Learned estimates of DFT results (not first-principles results)

Crystal  Space group  Method  Hole effective mass [m₀]
GeCOF6  P1, no. 1  ML-DFT-r2SCAN  24.4
Mn2VBr6  P4, no. 75  ML-r2SCAN+U+rVV10  10.3
C12H16NaBF4Br4O2  P-4, no. 81  ML-r2SCAN+rVV10  11.5
Cs2HgAlBr5  I4mm, no. 107  ML-r2SCAN+rVV10  1.73